Estimates, from a fitted model

Columns: ML-estimated bulk modulus [GPa]; ML-estimated average volume per atom [Å³ per atom]; ML-estimated highest Γ-point phonon frequency [wavenumbers]
MnReTe4 = 37.8 26.2 224
CdBi₃ = 40.4 30.3 95.0
TlAlTe₂ = 23.0 30.8 342
Ca₃Ge₂O₇ = 84 13.86 837
CeSb₁₂Rh₄ (Im3̄, #204) = 94 23.7 228
LaCuSbO0.98F0.02 = 83 19.61 363
Pmmn MoClO = 36.5 17.46 665
Bi₀.₄As₀.₆ = 46.2 26.7 179
ErP₃Os = 157 16.51 453
Ba₄Ni₃S₁₀ = 44.5 22.7 414
SnBiO2Br = 54 19.69 547
MnFe₂ = 135 12.10 311
InCl3 = 13.4 26.5 309
Y₅(In₂Cu)₂ (Pbam, #55) = 66 24.4 194
K₃CoF₆ = 39.0 15.90 522
BiRhO₃ = 164 12.34 619
Nd₂TeSe₂ = 54 30.0 180
PrSnIr = 116 22.0 191
Tl1.4Cd0.6Mn2O7 = 192 11.30 699
NdCuW₂O₈ = 101 13.22 901
Sc1.43Zr0.1F2.57 = 75 13.46 532
Sn₁.₀₅Mg₁₉.₉₅Zn₂₅ = 57 17.83 285
Si0.98Al0.02O1.984H0.019 = 57 13.15 1247
C2/m BaSrZnO3 = 92 16.03 591
FeNiP = 180 11.28 426
CeAlFe₂ = 99 16.86 358
YSi₂Rh₂C (I4/mmm, #139) = 176 14.79 783
I41/amd Mn2RuO4 = 146 11.42 647
ErFe10V1.5Mo0.5 = 156 13.06 344
Ca₅P₃O₁₂.₃₇Cl₀.₆₃H₀.₃ = 89 12.88 1352
NdV₁₂Sb₃Te₂₄Se₂ = 52 25.4 272
HfSiO = 200 13.39 503